Learned estimates of DFT results for materials that may not exist

| Compound | Space group | Case | Functional | Result |
|---|---|---|---|---|
| CaYS2Br3O3 | P21/m, #11 | at 300 K | ML-r2SCAN+U | κ_lat without phonon-isotope scattering 0.90 W/(m K) |
| Zn2SiS4 | I-4, #82 | temperature: 300 | ML-r²SCAN | isotope-pure κ_ph at room temperature, averaged over directions (BTE, r2SCAN) 11.8 W/(m K) |
| BaGe(TaO4)2 | C2/m | at 300 K | ML-r²SCAN | κ_lat without phonon-isotope scattering 2.84 W/(m K) |
| ZnTePbO5 | P2/m, #10 | - | ML-r²SCAN | isotope-pure κ_ph at room temperature, averaged over directions (BTE, r2SCAN) 1.74 W/(m K) |